Surrogate-model predictions

{"formula": "β-Ga2O3", "sg": "C2/m", "case": "Al on Ga's site next to K on Ga's site", "xc": "estimated HSE06", "complex binding energy for (Al(Ga)-K(Ga))× formed from Al(Ga)× + K(Ga)× (> 0 is attractive) [eV]": 0.24}
{"formula": "c-silicon", "case": "lithium interstitial defect neighboring substitutional tellurium", "xc": "estimated HSE06", "complex binding energy for (Te(Si)-Li(i))•• formed from Te(Si)• + Li(i)• (> 0 is attractive) [eV]": -0.24}
{"formula": "monoclinic hafnium oxide", "case": "manganese interstitial defect neighboring tantalum incorporated on the hafnium sublattice", "xc": "ML-predicted HSE06", "remark": "shallow levels aren't counted", "ε(1−/2−) − Ev [eV]": 5.32}
{"formula": "SiC", "sg": "F-43m", "case": "Ru migration by the vacancy mechanism, 3C, on Si's site, paired with a vacancy of Si, charge +1", "xc": "ML-estimated r²SCAN", "migration barrier [eV]": 5.63}